Estimates from a network trained on simulations for known or invented materials.

In3Al3Na3P7 (C2/c, No. 15) (T = 300 K) was studied in ML-r²SCAN, where its lattice contribution to thermal conductivity in the isotopically pure limit equals 1.3 W/(m K). Within ML-r2SCAN+rVV10, the (010) surface of K2Ca3I8 (C2/m) is found to have a surface energy per unit area of 0.2 J/m^2. The (010) surface of C2H6O6S2Zn (Cc) was studied in ML-r²SCAN, where its ionisation energy equals 6.3 eV. the Sr impurity in HCP Co at T = 700 K was studied in ML-r²SCAN, where its segregation free energy at grain boundaries (ΔF_seg) equals -1.9 eV.